Surrogate-model predictions

compound & symmetry & system & functional & remark & result \\
\hline
α-quartz SiO$_{2}$ & - & complex of Nb on the Si site and a Li interstitial defect & estimated hybrid DFT (HSE06) & shallow levels aren't counted & trap level E$_{t}$ − E$_{v}$ (2-/-) 7.54 eV \\
bixbyite Y$_{2}$O$_{3}$ & - & complex of Cd on the Y site and Ta on the Y site & ML-hybrid DFT (HSE06) & shallow levels aren't counted & trap level E$_{t}$ − E$_{v}$ (-/0) 4.86 eV \\
zinc-blende GaP & F-43m & Re on Ga's site next to Ta on Ga's site & ML-predicted hybrid DFT (HSE06) & shallow levels aren't counted & trap level E$_{t}$ − E$_{v}$ (2+/3+) 0.15 eV \\
diamond cubic Si & Fd-3m & complex of a Cl interstitial defect and a Cu interstitial defect & surrogate hybrid DFT (HSE06) & shallow levels aren't counted & trap level E$_{t}$ − E$_{v}$ (0/+) 0.7 eV \\